Formula & Symmetry & Theory & Elastic shear modulus [GPa] \\
\hline
monoclinic GeIS & C2/m & ML-r2SCAN+D4 & 6.9 \\